Output of a DFT surrogate for known or invented materials (not simulated directly)

Calculations on TlBr(100)/InBr(010) with ML-r2SCAN+rVV10 yield a d_min (film–substrate) of 3.32 Å.
Calculations on Cs2O(10-14)/Si(100), fit 3 with ML-r2SCAN+rVV10 yield a d_min (film–substrate) of 1.61 Å.
With ML-r2SCAN+rVV10, we obtain for cubic C(110)/GaAs(110) a d_min (film–substrate) of 1.97 Å.
With ML-r2SCAN+rVV10, we obtain for PaIr3(100)/hexagonal BN(0001) a d_min (film–substrate) of 2.35 Å.
With ML-r2SCAN+rVV10, we obtain for Ba2SnO4(001)/NdRhO3(100) a d_min (film–substrate) of 2.21 Å.
With ML-r2SCAN+rVV10, we obtain for trigonal Si3N4(10-10)/BP(110) a d_min (film–substrate) of 1.50 Å.
Calculations on Al(111)/InOF(100) with ML-r2SCAN+rVV10 yield a d_min (film–substrate) of 1.75 Å.
Calculations on BaS3(001)/GaAs(100) with ML-r2SCAN+rVV10 yield a d_min (film–substrate) of 2.31 Å.
Calculations on Sr2NBr(10-11)/ε-GaSe(0001) with ML-r2SCAN+rVV10 yield a d_min (film–substrate) of 3.31 Å.
Calculations on MgBr2(0001)/AlInN2(010) [wurtzite (10-10)] with ML-r2SCAN+rVV10 yield a d_min (film–substrate) of 3.22 Å.
With ML-r2SCAN+rVV10, we obtain for monoclinic MoTe2(001)/ScTaO4(110) a d_min (film–substrate) of 3.04 Å.
With ML-r2SCAN+rVV10, we obtain for ScF3(110)/VP(10-10) a d_min (film–substrate) of 1.90 Å.